The numbers that follow are not calculations or measurements: all are machine-learned estimates of what the specified method would give. Some random noise has been added.

Question: For In substituting for Ti next to a single Ti vacancy in TiO2 (I41/amd), what is the binding energy (separated minus paired, all defects neutral) in ML-estimated HSE06? Answer: -1.0 eV.
Checked the ML-estimated HSE06 defect-pair binding energy (all species neutral, positive for attraction) for one B atom in an interstitial position and an interstitial Au atom in adjacent positions in the HfO2 (Pca21) lattice and got 2.87 eV.
The predicted work of separation for Ti(0001) on LaScO3(010) (orthorhombic perovskite structure) with 7.1e14 C atoms per square centimetre trapped beneath the film (remark: this method failed a lab check: a work of adhesion's change between two substrates), using ML-estimated r2SCAN+rVV10, is 2.9 J/m2.
Using ML-estimated r2SCAN, we find that the film-substrate work of separation (including relaxation, with the impurity remaining on the surface where it is more stable) for a film of Al(111) on B-ended aluminium diboride-type AlB2(0001) with F impurities at 9.7e14 cm⁻² at the interface (remark: not checked against measurements) is 1.85 J/m².
For the relaxed film-substrate work of separation for Cr(110) in contact with rock salt-type MgO(110) across an interface containing B impurities at 2.7e14 cm⁻² (remark: this method failed a lab check: a work of adhesion's change between two substrates), the ML-estimated r2SCAN+rVV10 value is about 2.43 J/m².
The ML-estimated r2SCAN value of the segregation energy (final minus initial energy as the dopant leaves the semiconductor interior for the best interface site) for the H interstitial at the interface of TaGe2 on Si(001) (remark: an idealized interface) is -0.9 eV.
When one Y atom in place of a host Ge atom paired with Cr on the Si sublattice at nearest-neighbour distance in SiGe, ordered as zinc blende (the real alloy is random) is treated with ML-estimated HSE06, the complex binding energy (sum of the two neutral formation energies minus that of the neutral pair) is 2.4 eV.
The predicted relaxed work of separation for Ag(111) in contact with ZrO2(-111) (baddeleyite structure) across an interface containing B at 1/4 monolayer coverage (remark: this method failed a lab check: a work of adhesion's change between two substrates), using ML-estimated r2SCAN+rVV10, is 1.0 J/m2.
System: the 1NN complex of one Si atom in place of a host Ge atom with one vanadium atom in an interstitial position in Ge (Fd-3m); functional: ML-estimated HSE06; neutral-pair binding energy: 0.5 eV.
Evaluating the neutral binding energy (referenced to the two isolated neutral defects, positive if pairing is favoured) for In at a site normally held by Ge in the first coordination shell of interstitial Ni in SiGe, ordered as zinc blende (the real alloy is random) with ML-estimated HSE06 gives 1.36 eV.
In this work, the relaxed adhesion energy (work per area to split the interface, minimized over which surface keeps the impurity) for a layer of TiN(001) on a substrate of NbB(010) (CrB structure) with O at a coverage of 1/4 ML sandwiched between them (remark: not checked against measurements) at the ML-estimated r2SCAN level is about 1.15 J/m2.
